Rough figures, taken from calculations and perturbed at random.

Method: approximate HSE06 with spin–orbit coupling; property: valence band lineup (first layer measured from the second layer); structure: the Si1−xGex (x = 0.15625)–Ge heterointerface, coherently strained to (001)-oriented Si0.5Ge0.5; value: about -0.90 eV.
[approximate r²SCAN+rVV10 with HSE06 band edges] The conduction band lineup (film measured from the substrate) for Cs2PtC2(10-10) (P-3m1) on top of La2Si2O7(011) (P2_1/c) is about -2.61 eV.
[approximate r²SCAN with HSE06 band edges] The Schottky barrier height for electrons for Ni2Si in contact with Ge(100) is 0.7 eV.
System: a F-for-O substitution next to an O monovacancy in tetragonal strontium titanate (I4/mcm) (remark: sensitive to the host's soft mode; the perfect host can distort, which the reference lacks); functional: approximate HSE06 hybrid DFT; association energy for neutral defects (positive = bound): about -0.08 eV.
For the (+4/+2) thermodynamic transition level above the valence band edge for Ge on In's site next to W on In's site in bixbyite In2O3 (Ia-3), the approximate HSE06 hybrid DFT value is 2.50 eV.
The approximate HSE06 hybrid DFT prediction for the association energy for neutral defects (positive = bound) of an Au substitutional next to an In substitutional in silicon-I is about 1.7 eV.
Method: approximate HSE06 hybrid DFT; property: energy of the In-site substitutional defect in the first atomic layer on the In0.5Ga0.5P side, relative to the primary interface site; structure: Si_Ga or Si_In at the In0.5Ga0.5P/GaAs(001) interface (areal density 1.56 × 10¹⁴ cm⁻²); value: 0.01 eV.
If approximate PBE0 is used for H at an interstitial site next to a native O interstitial in monoclinic hafnium oxide, the resulting (+1/−1) thermodynamic transition level above the valence band edge is 2.34 eV.
